Approximate values from a learned model for real and hypothetical materials:

GaP3N6 (space group P-1) / ML-r²SCAN / shear modulus 111 GPa
FeRhSi₂ (space group P2₁, No. 4) / ML-r²SCAN / shear modulus 106 GPa